Surrogate-model predictions

When Rh(110) on Nb₃Ge(110) is calculated with ML-r²SCAN+rVV10, the work of separation is 5.8 J/m².
We ran ML-r²SCAN+rVV10 on C2/m Nb2Se(001) on P63/mmc TiSe(10-10) and found that its work of separation is 0.96 J/m².
We ran ML-r²SCAN+rVV10 on TaAs₂(101̄) on Cd(0001) and found that its work of separation is 0.9 J/m².
We ran ML-r²SCAN+rVV10 on AgMg(110) on Sc-ended ScB2(11−21) (aluminium diboride structure) (remark: this method has passed no lab check, and failed one on pairs that react) and found that its work of separation is 1.56 J/m².
When CoPt(001) on YSi(001) is calculated with ML-r²SCAN+rVV10, the work of separation is 3.51 J/m².
When Zr₂Se(010) on SrMg₂N₂(0001) is calculated with ML-r²SCAN+rVV10 (remark: this method failed a lab check: work of separation), the work of separation is 1.78 J/m².
We ran ML-r²SCAN+rVV10 on RbSmO₂(101̄1) on VFeSb(110) and found that its work of separation is 0.91 J/m².
When Ir(111) in contact with TiSi₂(010) (C54 type) is calculated with ML-r²SCAN+rVV10 (remark: this method has passed no lab check, and failed one on pairs that react), the work of separation is 4.53 J/m².
When BaSiF₆(112̄0) on Te(101̄0) is calculated with ML-r²SCAN+rVV10, the work of separation is 0.19 J/m².
When Cmcm NbB(010) on Pnma GeS(100) is calculated with ML-r²SCAN+rVV10 (remark: this method failed a lab check: work of separation), the work of separation is 2.67 J/m².
We ran ML-r²SCAN+rVV10 on YB₁₂(110) on Cu₂HgGeS₄(110) (remark: this method failed a lab check: work of separation) and found that its work of separation is 1.91 J/m².
When Pnnm In4Se3(010) on Fm-3m SrS(100) is calculated with ML-r²SCAN+rVV10, the work of separation is 0.28 J/m².
We ran ML-r²SCAN+rVV10 on Nb₄O₅(201) on Ba₂NF(011̄2) (remark: this method failed a lab check: work of separation) and found that its work of separation is 0.56 J/m².
When F-43m SiGe(110) on Pnma Sr2Sn(100) is calculated with ML-r²SCAN+rVV10, the work of separation is 1.53 J/m².
We ran ML-r²SCAN+rVV10 on CoGa(110) on cubic La(100) and found that its work of separation is 2.79 J/m².
When P63/mmc Zr2InN(0001) on P63/mmc BN(0001) is calculated with ML-r²SCAN+rVV10 (remark: this method failed a lab check: work of separation), the work of separation is 0.45 J/m².
When Pbcn FeAl3Si2(110) on P6/mmm HfB2(10-11) is calculated with ML-r²SCAN+rVV10, the work of separation is 3.13 J/m².
We ran ML-r²SCAN+rVV10 on Pm-3m PdCu3(100) on Fm-3m Al(110) and found that its work of separation is 3.39 J/m².
We ran ML-r²SCAN+rVV10 on Pb(111) on BaBiO₃(010) (remark: this method failed a lab check: work of separation) and found that its work of separation is 1.1 J/m².
When TiGa₃(101) on Ta₂N(101̄0) is calculated with ML-r²SCAN+rVV10, the work of separation is 3.43 J/m².
When LaPd₃(100) on NbRuSb(110) is calculated with ML-r²SCAN+rVV10 (remark: this method failed a lab check: work of separation), the work of separation is 3.05 J/m².
We ran ML-r²SCAN+rVV10 on Ga₂Te₅(100) on LaNbO₄(221̄) and found that its work of separation is 0.53 J/m².
When YGa₂(0001) on Ti₂GaC(0001) is calculated with ML-r²SCAN+rVV10, the work of separation is 3.97 J/m².
When TaB₂(101̄1) on Xe(110) is calculated with ML-r²SCAN+rVV10 (remark: this method failed a lab check: work of separation), the work of separation is 0.22 J/m².